Calculated results with some random noise added

Within approximate HSE06, an extra, interstitial H atom paired with an extra, interstitial N atom in m-HfO2 (remark: the host may rearrange around H_i–N_i(-4); H_i–N_i(-4) may not be converged; H_i–N_i can rearrange into a lower defect; N_i(-3) can rearrange into a lower defect; the host may rearrange around N_i(-3); N_i can rearrange into a lower defect) is found to have a binding energy evaluated at the conduction band's bottom of -0.2 eV. The Cl_O substitutional defect directly beside the Sc_Zr substitutional defect in monoclinic ZrO2 was studied in approximate HSE06 (remark: the host may rearrange around Cl_O–Sc_Zr(+4); the host may rearrange around Cl_O(+3); the host may rearrange around Sc_Zr(+1)), where its binding energy of the complex formed via Cl_O(+3) + Sc_Zr(+1) → Cl_O–Sc_Zr(+4) equals 1.17 eV. Within approximate r2SCAN, vacancy-mediated indium diffusion in Al2O3 [R-3c] (corundum, on Al's site, paired with a vacancy of Al, charge -3) is found to have a diffusion barrier (in all three dimensions) of 2.54 eV.